Surrogate-model predictions for materials that may not exist (not first-principles results).

Formula	Symmetry	Method	Remark	Maximum zone-center phonon frequency (no LO-TO splitting) [cm-1]
BaAgF6	P-1, no. 2	ML-r²SCAN	without LO-TO splitting	566
NaSi2(PO4)3	C2	ML-r²SCAN	without LO-TO splitting	1280
BaCa7Nd16Te32	Pmn21, no. 31	ML-r2SCAN+rVV10	without LO-TO splitting	200
MgSc2O4	Imma	ML-r²SCAN	without LO-TO splitting	672
Ag8Bi7MoF32	C2/m, no. 12	ML-r²SCAN	without LO-TO splitting	474
KV2Cr3SnO10	P21/c	ML-r2SCAN+U	without LO-TO splitting	761
BiBO3	P-62c, no. 190	ML-PBE0	without LO-TO splitting	1300
ZnSnP2	I-42d	ML-r²SCAN	without LO-TO splitting	359
SrCaIn4Se8	P-1	ML-r²SCAN	without LO-TO splitting	256
CaPtO2	I41md, no. 109	ML-r²SCAN	without LO-TO splitting	604
ZnAlF5·2H2O	Imma	ML-r²SCAN	without LO-TO splitting	3635
DyY2Sb5As10	P-3, no. 147	ML-r²SCAN	without LO-TO splitting	242